Estimates, from a fitted model

Columns: ML-estimated static dielectric constant; ML-estimated hardness [gigapascals]
Mg1.9Mn0.1SiO4: 7.1 8.9
Sm3P5O12: 9.4 5.7
MnBr2O6: 7.3 2.75
AlN5O14: 4.28 1.60
Pb3W2Br2O6: 22.5 2.99
tetragonal SrAg2O2 (No. 141): 14.5 2.45
orthorhombic Pr4Au2O9 (No. 60): 16.4 7.2
Sc3TaO7: 23.3 10.3
Ba3As6N8O6: 10.7 4.67
AgCaN: 17.5 3.49
Sm6RbZnPO13: 15.7 7.6
tetragonal PbTi0.66Hf0.34O3 (No. 99): 283 4.77
SnSb2Te2As2S5: 131 0.79
Na3WBrO4: 6.1 1.85
GdCoO3: 18.2 11.2
Cd4SmNd3O10: 21.4 6.4